Estimated by a model fitted to DFT

At the estimated r2SCAN+rVV10 level, tetragonal BaNb7O9(001) deposited on tetragonal AlGaAs2(100) [zincblende (110)] (remark: this method failed a lab check: work of separation) shows an interfacial work of separation of 0.71 J/m^2.

According to estimated r2SCAN+rVV10, P63/mmc Ti2AlC(0001) on R-3m RbErO2(0001) (remark: this method failed a lab check: work of separation) has an interfacial work of separation of 0.34 J/m^2.

At the estimated r2SCAN+rVV10 level, TaN(10-10) [P-62m] deposited on orthorhombic NiSi(011) shows an interfacial work of separation of 3.92 J/m^2.

According to estimated r2SCAN+rVV10, Fddd TiSi2(001) on Pnma TiSi(001) has an interfacial work of separation of 2.78 J/m^2.

According to estimated r2SCAN+rVV10, Sc(0001) on KCl(110) (rock salt structure) (remark: this method failed a lab check: a work of adhesion's change between two substrates) has an interfacial work of separation of 0.72 J/m^2.

According to estimated r2SCAN+rVV10, tetragonal Nb3Si2(100) deposited on cubic Tl2PtCl6(100) (remark: this method failed a lab check: work of separation) has an interfacial work of separation of 2.27 J/m^2.

According to estimated r2SCAN+rVV10, hexagonal GaN(10-10) deposited on monoclinic InNbO4(010) has an interfacial work of separation of 2.03 J/m^2.

At the estimated r2SCAN+rVV10 level, CsCl-type TmTl(100) deposited on cubic ZnGa2O4(100) (remark: this method failed a lab check: work of separation) shows an interfacial work of separation of 4.37 J/m^2.

At the estimated r2SCAN+rVV10 level, cubic CdS(110) deposited on trigonal GeO2(10-11) shows an interfacial work of separation of 0.81 J/m^2.

According to estimated r2SCAN+rVV10, VN(110) covered by Zr(0001) (remark: this method has passed no lab check, and failed one on pairs that react) has an interfacial work of separation of 4.79 J/m^2.

At the estimated r2SCAN+rVV10 level, Ca(001) on LiYF4(101) (scheelite structure) (remark: this method failed a lab check: a work of adhesion's change between two substrates) shows an interfacial work of separation of 0.61 J/m^2.

According to estimated r2SCAN+rVV10, rhombohedral HgIn(01-12) deposited on trigonal CdAs2O6(10-10) (remark: this method failed a lab check: work of separation) has an interfacial work of separation of 1.42 J/m^2.